# Approximate values from a learned model for known or invented materials

MnCu5Au4 [C2/m] / ML-r2SCAN / elastic stiffness C66: 63 GPa
Ta2TcSi2 [C2/m] / ML-r2SCAN / elastic stiffness C66: 144 GPa
PdZr2Sc2 [P4/mbm] / ML-r2SCAN / elastic stiffness C66: 39 GPa
Y4Ti4Co2C5N5 [P-4] / ML-r2SCAN / elastic stiffness C66: 135 GPa
Sr2ZrPt3Ge4 [P-4m2] / ML-r2SCAN / elastic stiffness C66: 33 GPa
Ca3Mg3ZrAl3Pt2Rh [Cm] / ML-r2SCAN / elastic stiffness C66: 38 GPa
CsCu2H3 [Cmcm] / ML-r2SCAN / elastic stiffness C66: 9 GPa
Zn3CdO4 [Pmmm] / ML-r2SCAN / elastic stiffness C66: 66 GPa
Ba2MgIn5Ni4Ge6 [Cm] / ML-r2SCAN / elastic stiffness C66: 39 GPa
NbSe2Zn3 [P4/mmm] / ML-r2SCAN / elastic stiffness C66: 45 GPa
H15N14Cl7O3 [Pmc21] / ML-r2SCAN+rVV10 / elastic stiffness C66: 9 GPa
La5InTe8 [I-4] / ML-r2SCAN+rVV10 / elastic stiffness C66: 22 GPa